Predictions of a model fitted to DFT for known or invented materials (not first-principles results):

Within ML-DFT-r2SCAN, a neutral vacant Mo site in Ni9Mo4Rh3 (space group P-3) (Mo-rich conditions) is found to have a formation energy of 2.0 eV.